Estimated by a model fitted to DFT

ML-r2SCAN+rVV10 predicts that NbC(100) covered by SrNb4O6(001) has a separation work of 1.25 J/m2. ML-r2SCAN+rVV10 gives Ag2BaSnSe4(001) covered by Mo5Ge3(110) (remark: this method failed a lab check: work of separation) a separation work of 1.83 J/m2. ML-r2SCAN+rVV10 predicts that MnS(100) covered by RbCl(100) has a separation work of 0.32 J/m2. ML-r2SCAN+rVV10 gives Pd3Sn(110) covered by NiB(110) a separation work of 4.39 J/m2.